The numbers that follow are not calculations or measurements: all are machine-learned estimates of what the specified method would give. Some random noise has been added.

System: a single Cd atom replacing Ge adjacent to substitutional Co in germanium; functional: ML-estimated HSE06; pairing energy (isolated neutral defects minus neutral pair, positive if bound): 0.2 eV.
ML-estimated r2SCAN+rVV10 puts the relaxed work of separation for Nb(110) on rutile-type MgF2(101) with P at 8.5 atoms per nm² trapped beneath the film (remark: this method failed a lab check: a work of adhesion's change between two substrates) at 0.6 J/m².
Result for the Cd(0001)/HfO2(110) (polar orthorhombic hafnia structure) junction incorporating Cl at 0.95 monolayer coverage (remark: this method failed a lab check: a work of adhesion's change between two substrates), ML-estimated r2SCAN+rVV10 level, relaxed work of separation: about 0.8 J/m².
ML-estimated HSE06 | the nearest-neighbour configuration of interstitial S and a single H interstitial in rutile TiO2 | pair dissociation energy (energy needed to split the neutral pair into isolated neutral defects) | 1.4 eV
Modelling La substituting for Mo next to an added Ru atom on top of the layer in monolayer MoSe2 with ML-estimated HSE06, one finds that the pair binding energy (energy of the isolated neutral defects minus that of the neutral pair) is about 1.8 eV.
The ML-estimated HSE06 prediction for the sequential binding energy (energy with which the preformed neutral cluster holds one further neutral interstitial) of an extra Sc atom between lattice sites bound to a complex of one vacancy and four Se on adjoining lattice sites in silicon is 1.0 eV.
Property: pair dissociation energy (energy needed to split the neutral pair into isolated neutral defects); system: a defect pair in In0.5Ga0.5As, with In and Ga in alternate (001) planes (the real alloy is mostly random) with one Y atom in place of a host In atom next to an extra Ru atom between lattice sites; ML-estimated HSE06 value: 0.5 eV.
